Machine-learning estimates, not calculations

The Ta_Hf-W_Hf complex in polar orthorhombic HfO2 was studied in ML-HSE06 (remark: shallow levels aren't counted), where its depth of the +2/+1 level below the CBM equals 2.76 eV.

A single Ca atom replacing Al adjacent to interstitial O in α-Al2O3 [R-3c] was studied in surrogate HSE06 (remark: shallow levels aren't counted), where its location of ε(+2/+1) above the valence band edge equals 0.36 eV.

A N_Si substitution beside magnesium replacing a carbon atom in zinc-blende SiC was studied in estimated HSE06, where its binding energy with pair and constituents neutral equals 3.93 eV.